# Output of a DFT surrogate

[ML-r2SCAN shifted to the HSE06 gap] potassium platinum selenide (KPt2Se3) (space group P2_1): c-axis refractive index at 589 nm = 3.30
[ML-r2SCAN+rVV10 shifted to the HSE06 gap] RbNaAl2I8 (space group R-3): c-axis refractive index at 589 nm = 1.96
[ML-r2SCAN+rVV10 shifted to the HSE06 gap] barium magnesium hafnium selenide (Ba2MgHfSe5) (space group Cmc2_1): c-axis refractive index at 589 nm = 2.70
[ML-r2SCAN shifted to the HSE06 gap] LiAsSeO6 (space group P312): c-axis refractive index at 589 nm = 1.80
[ML-r2SCAN shifted to the HSE06 gap + spin-orbit coupling] B2InO6Y (space group R-3): c-axis refractive index at 589 nm = 1.75
[ML-r2SCAN shifted to the HSE06 gap] AgPbF4 (space group I4/mcm): c-axis refractive index at 589 nm = 2.09
[ML-r2SCAN shifted to the HSE06 gap] magnesium copper tin fluoride (MgCu3Sn2F16) (space group Cm): c-axis refractive index at 589 nm = 1.47
[ML-r2SCAN+rVV10 shifted to the HSE06 gap] Li2Rb5O2Br3 (space group I4/mmm): c-axis refractive index at 589 nm = 1.72
[ML-r2SCAN+U shifted to the HSE06 gap] SrSbO4 (space group I41md): c-axis refractive index at 589 nm = 2.02
[ML-r2SCAN+rVV10 shifted to the HSE06 gap] tantalum silver fluoride (Ta3AgF16) (space group Pmc2_1): c-axis refractive index at 589 nm = 1.56
[ML-r2SCAN shifted to the HSE06 gap] sodium palladium rhodium chloride (NaPdRhCl6) (space group P-31c): c-axis refractive index at 589 nm = 2.21
[ML-r2SCAN shifted to the HSE06 gap] magnesium molybdenum tungsten oxide (Mg2MoWO8) (space group P-3m1): c-axis refractive index at 589 nm = 2.00
[ML-r2SCAN shifted to the HSE06 gap] Na2Cu4P2S9 (space group P21/c): c-axis refractive index at 589 nm = 2.46
[ML-r2SCAN shifted to the HSE06 gap] NaO4SiY (space group Pnma): c-axis refractive index at 589 nm = 1.68
[ML-r2SCAN shifted to the HSE06 gap] K5RaH7 (space group Cmcm): c-axis refractive index at 589 nm = 1.72
[ML-r2SCAN+U shifted to the HSE06 gap] K3Co2NiCl2F7 (space group P4/mmm): c-axis refractive index at 589 nm = 1.60
[ML-r2SCAN+rVV10 shifted to the HSE06 gap] C6H2Br2ClF (space group P-3m1): c-axis refractive index at 589 nm = 1.86
[ML-r2SCAN+rVV10 shifted to the HSE06 gap] BaCl14GdNb2Rb5S4 (space group Immm): c-axis refractive index at 589 nm = 1.96
[ML-r2SCAN shifted to the HSE06 gap] magnesium gallium sulfide (MgGa2S4) (space group I-4): c-axis refractive index at 589 nm = 2.29
[ML-r2SCAN+rVV10 shifted to the HSE06 gap] Ag8Br48Cs7NaSn8 (space group P2): c-axis refractive index at 589 nm = 2.12
[ML-r2SCAN shifted to the HSE06 gap] sodium tantalum oxide (NaTaO3) (space group R-3): c-axis refractive index at 589 nm = 1.80
[ML-r2SCAN+rVV10 shifted to the HSE06 gap] GeO (space group Pnma): c-axis refractive index at 589 nm = 2.57
[ML-r2SCAN+U shifted to the HSE06 gap] Sr7MgNb2Fe4O19 (space group P-3): c-axis refractive index at 589 nm = 2.12
[ML-r2SCAN shifted to the HSE06 gap] H2INa3 (space group I4/mmm): c-axis refractive index at 589 nm = 1.80
[ML-r2SCAN shifted to the HSE06 gap] B2Ca3O17S7 (space group Pnnm): c-axis refractive index at 589 nm = 1.73
[ML-r2SCAN shifted to the HSE06 gap] yttrium copper tin sulfide (Y3CuSnS7) (space group P6_3): c-axis refractive index at 589 nm = 2.76
[ML-r2SCAN shifted to the HSE06 gap] Er2Ba2O5 (space group Pnma): c-axis refractive index at 589 nm = 1.96
[ML-r2SCAN+rVV10 shifted to the HSE06 gap] Br2CaF4Pu (space group R-3): c-axis refractive index at 589 nm = 1.77
[ML-r2SCAN shifted to the HSE06 gap] O6Rb3Sb2Sc (space group P-3m1): c-axis refractive index at 589 nm = 1.88
[ML-r2SCAN+rVV10 shifted to the HSE06 gap] C15H13Cl4N3Co (space group Imm2): c-axis refractive index at 589 nm = 1.81
[ML-r2SCAN+U+rVV10 shifted to the HSE06 gap] Rb14CrCoAg7Mo7Cl48 (space group R3m): c-axis refractive index at 589 nm = 1.86
[ML-r2SCAN+U shifted to the HSE06 gap] francium silver calcium fluoride (FrAgCaF6) (space group Pnma): c-axis refractive index at 589 nm = 1.75